Estimates, from a fitted model

For each compound: ML-estimated coefficient of linear thermal expansion [×10⁻⁶ K⁻¹]; ML-estimated mean atomic volume [Å³]; ML-estimated total thermal conductivity [W m⁻¹ K⁻¹]
Zr$_4$YC$_4$: 6.8 14.71 24.4
Mn$_5$P$_2$ (Ibam): 19.0 12.24 3.95
F$_{11}$Fe$_2$Na$_3$O$_2$Sr$_3$: 16.3 13.87 2.27
FeH$_3$NF$_3$: 21.0 9.39 2.03
Ta$_6$C$_5$: 5.9 11.78 26.4
GeO3: 16.3 14.02 7.1
Sn$_4$B: 14.7 22.8 23.0
Er$_2$Cs$_3$H$_9$: 21.3 19.69 2.00
ZnBr2O6: 35.4 14.84 1.67
ScMg$_3$: 19.2 22.6 48.0
TiGeO$_4$: 6.9 10.06 4.97
KSmW$_2$O$_8$: 10.7 13.59 2.64
InTaHfC: 7.9 16.20 26.7
CoMnDy$_2$O$_6$ (P2$_1$/c): 10.1 11.03 2.48
Ba$_{0.7}$Sr$_{0.3}$SeO$_4$: 17.9 15.34 1.74
CuK$_2$GeSe$_4$: 24.8 27.6 0.82
SrSc2As: 13.2 26.1 7.1
Ag$_8$Ge: 20.9 16.99 61
Sn$_3$Er$_4$S$_{12}$: 11.8 21.2 1.14
Au$_6$PbS$_{10}$ (P3$_2$21): 15.3 22.5 1.16
Ir0.88I0.12: 7.0 16.04 42.8
Pb$_3$Sc: 20.5 26.6 22.3
RbLu2CCl3: 16.9 24.3 1.62
Gd$_2$Cs$_3$Sb$_2$Cl$_{15}$: 28.4 31.8 0.485
Ir$_5$Gd (P6/mmm): 6.1 17.09 22.0
CuBrF10: 28.5 14.39 1.38
Ta$_2$SrCa$_3$O$_9$: 10.2 13.58 2.20
Zr(TeO4)2: 4.9 12.31 5.6
Fe$_3$As$_2$ (I4$_1$/acd): 16.6 13.91 2.92
Gd$_3$LiO$_5$: 12.3 13.29 2.08
Ba2O0.636Bi0.0061C0.1979: 24.5 42.3 0.72
Ge8Se19: 15.2 28.1 2.02